ML-r²SCAN+rVV10 gives C10H8CuN2O6PV (#2) a predicted Eg of 1.60 eV.

ML-DFT-r2SCAN predicts that WRh5Au6 (#71) has a predicted Eg of 0.00 eV.